Surrogate-model predictions

We ran ML-estimated r²SCAN+rVV10 on the orthorhombic Gd3GaO6(110)/orthorhombic ScAlO3(001) interface and found that its separation work is 2.27 J/m^2.
We ran ML-estimated r²SCAN+rVV10 on the NaTl-type LiGa(100)/hexagonal K3Bi(0001) interface (remark: this method failed a lab check: work of separation) and found that its separation work is 0.63 J/m^2.
We ran ML-estimated r²SCAN+rVV10 on the cubic HoTe(100)/cubic LaRh2(100) interface and found that its separation work is 2.1 J/m^2.
When the tetragonal Pd4S(100)/rhombohedral Sb(0001) interface is calculated with ML-estimated r²SCAN+rVV10, the separation work is 2 J/m^2.
When the rhombohedral PdCoO2(01-12)/tetragonal Sn(110) interface is calculated with ML-estimated r²SCAN+rVV10, the separation work is 1.56 J/m^2.
We ran ML-estimated r²SCAN+rVV10 on the TaN(10-10) (P-62m)/tetragonal MoO2(100) interface and found that its separation work is 2.66 J/m^2.
We ran ML-estimated r²SCAN+rVV10 on I4/mcm CoSn2(110) on Pnma PbCl2(001) (remark: this method failed a lab check: work of separation) and found that its separation work is 0.39 J/m^2.
We ran ML-estimated r²SCAN+rVV10 on Im-3m V(110) on Pm-3m SmRh(111) and found that its separation work is 3.87 J/m^2.
When the fcc Al(100)/cubic LaSe(100) interface is calculated with ML-estimated r²SCAN+rVV10, the separation work is 1.29 J/m^2.
When the rock-salt InTe(100)/tetragonal TiH2(101) interface is calculated with ML-estimated r²SCAN+rVV10, the separation work is 0.92 J/m^2.
When the orthorhombic ScGe(001)/cubic RbF(100) interface is calculated with ML-estimated r²SCAN+rVV10 (remark: this method failed a lab check: work of separation), the separation work is 0.71 J/m^2.
When the cubic ZrRh3(110)/orthorhombic YFeO3(001) interface is calculated with ML-estimated r²SCAN+rVV10 (remark: this method failed a lab check: work of separation), the separation work is 2.73 J/m^2.
When the rhombohedral LaCuO3(01-12)/orthorhombic LaRh(010) interface is calculated with ML-estimated r²SCAN+rVV10, the separation work is 4.98 J/m^2.
When the fcc Pt(100)/hexagonal ScAl3C3(0001) interface is calculated with ML-estimated r²SCAN+rVV10 (remark: this method failed a lab check: work of separation), the separation work is 3.2 J/m^2.
When the delafossite PtCoO2(01-12)/monoclinic Pt6Si5(001) interface is calculated with ML-estimated r²SCAN+rVV10, the separation work is 2.84 J/m^2.
When the monoclinic Pt5Se4(001)/cubic CaTe(100) interface is calculated with ML-estimated r²SCAN+rVV10 (remark: this method failed a lab check: work of separation), the separation work is 0.84 J/m^2.
We ran ML-estimated r²SCAN+rVV10 on the cubic ZrB12(111)/hexagonal ZrB2(10-11) interface and found that its separation work is 4.41 J/m^2.
We ran ML-estimated r²SCAN+rVV10 on the antiperovskite Ti3AlN(100)/tetragonal InPS4(100) interface (remark: this method failed a lab check: work of separation) and found that its separation work is 2.29 J/m^2.
We ran ML-estimated r²SCAN+rVV10 on the anti-PbCl2-type Cs2S(100)/orthorhombic Y3GaO6(110) interface and found that its separation work is 0.67 J/m^2.
We ran ML-estimated r²SCAN+rVV10 on P4/mcc NbTe4(111) on P6/mmm YCo5(11-21) and found that its separation work is 2.3 J/m^2.
We ran ML-estimated r²SCAN+rVV10 on the ZrSi2-type HfGe2(010)/orthorhombic Ag2SO4(011) interface (remark: this method failed a lab check: work of separation) and found that its separation work is 1.72 J/m^2.
We ran ML-estimated r²SCAN+rVV10 on the D0a TaNi3(100)/cubic Li2Te(110) interface (remark: this method failed a lab check: work of separation) and found that its separation work is 1.33 J/m^2.
We ran ML-estimated r²SCAN+rVV10 on P63/mmc V2GaC(0001) on Pm-3m RbAu(110) (remark: this method failed a lab check: work of separation) and found that its separation work is 1.64 J/m^2.
When the L12 ScRh3(110)/cubic AuZn(110) interface is calculated with ML-estimated r²SCAN+rVV10, the separation work is 3.7 J/m^2.